Machine-learning estimates, not calculations

diamond cubic Si (Fd-3m), Ca on Si's site next to Ga on Si's site
functional: ML-predicted HSE06
binding energy (positive if they attract) (Ca_Si(0) + Ga_Si(-1) → Ca_Si–Ga_Si(-1)): 0.84 eV

fluorite CeO2, vacant Ce site and As occupying one O site on neighbouring sites
functional: ML-estimated HSE06
charge-conserving binding energy for As_O(+3) + v_Ce(-4) → As_O–v_Ce(-1): 4.46 eV

α-Al2O3 (R-3c), nearest-neighbor pair of Ga substituting for O and a Ca atom occupying an Al site
functional: ML-predicted HSE06
fixed-charge binding energy for Ca_Al(-1) + Ga_O(-1) → Ca_Al–Ga_O(-2): -0.2 eV

α-quartz SiO2, P at an O site beside Fe substituting for Si
functional: ML-predicted HSE06
binding energy of the pair in charge state -2: -0.64 eV